Values estimated by a neural network for real and hypothetical materials (not calculations)

Q: What does ML-r2SCAN meta-GGA give for Tb2NiB10 [Pbam]?
A: The phonon-limited resistivity at 300 K is 23.8 μΩ cm.

Task: estimate the ML-r2SCAN meta-GGA result for Ti2Cu2Ni13B2Ru2 [P4_2mc].
Answer: phonon-limited resistivity at 300 K 28.3 μΩ cm

Task: estimate the ML-r2SCAN meta-GGA result for Sr2PdAu15 [R-3m].
Answer: phonon-limited resistivity at 300 K 15.3 μΩ cm

Task: estimate the ML-r2SCAN meta-GGA result for Sc3CeO2 [R-3m].
Answer: phonon-limited resistivity at 300 K 72 μΩ cm